# Machine-learning estimates for real and hypothetical materials

With ML-r2SCAN+rVV10, we obtain for the (301) surface of Cu₂InBTe₄ (I-4) an ionization potential of 4.87 eV.
With ML-r2SCAN, we obtain for the (10-14) surface of Sc8As4S3 (R-3m) a surface energy of 0.74 J/m2.